compound	method	remark	density [g cm⁻³]
amorphous Fe77B14W9	ML-r2SCAN meta-GGA	a learned potential made the glass	8.94